| formula | symmetry | method | intensity of the strongest infrared line [km/mol] |
|---|---|---|---|
| monoclinic In3Sc2YS6 | C2/m | ML-r²SCAN+rVV10 and r²SCAN | 2071 |
| monoclinic Ba2SiP2 | P21/c | ML-r²SCAN+rVV10 and r²SCAN | 483 |
| triclinic TcCo2Mn6Te3O18 | P-1 | ML-r²SCAN+U and HSE06 | 2363 |
| triclinic BiCuO4 | P-1 | ML-r²SCAN and HSE06 | 1001 |
| orthorhombic LaO4N | Pcca | ML-r²SCAN+rVV10 and r²SCAN | 1171 |
| orthorhombic Sm3NSe3 | Pnma | ML-r2SCAN meta-GGA | 1253 |
| orthorhombic Al4ZnCa3O10 | Pca21 | ML-r2SCAN meta-GGA | 928 |
| monoclinic NbLiO2F2 | P21/c | ML-r2SCAN meta-GGA | 1100 |
| monoclinic BiGdMnSrO6 | C2 | ML-r2SCAN meta-GGA | 1387 |
| cubic Ba3CO5 | P-43m | ML-r2SCAN meta-GGA | 4765 |
| monoclinic Zr3Ba2S8 | C2/m | ML-r²SCAN+rVV10 and r²SCAN | 1967 |
| Ba3AlO4F | I4/mcm | ML-r2SCAN meta-GGA | 1212 |
| tetragonal AlIn4AgSe8 | P-42m | ML-r²SCAN+rVV10 and r²SCAN | 761 |
| cubic Cr4MnZnS8 | F-43m | ML-r²SCAN+rVV10 and r²SCAN | 2377 |
| Ca2Ac4V2Ge4O21 | C2/m | ML-r2SCAN meta-GGA | 3300 |
| monoclinic S2Cu2O3Se | Cm | ML-r²SCAN+rVV10 and r²SCAN | 867 |